These calculated values have been blurred a little, so none is exact

* indium gallium zinc oxide (InGaZnO₄) in P2/m, No. 10, Li(Zn)-V(Ga) complex, an ordered alloy: approximate HSE (remark: Li_Zn–v_Ga(0) can rearrange into a lower defect; Li_Zn–v_Ga can rearrange into a lower defect; the host may rearrange around v_Ga(0); v_Ga can rearrange into a lower defect) binding energy (positive if they attract) (Li_Zn(0) + v_Ga(0) → Li_Zn–v_Ga(0)) 1.79 eV